LaSiU (Pnma, orthorhombic) was studied in ML-r2SCAN, where its absolute value of the spin polarization at E_F equals 10.1 %.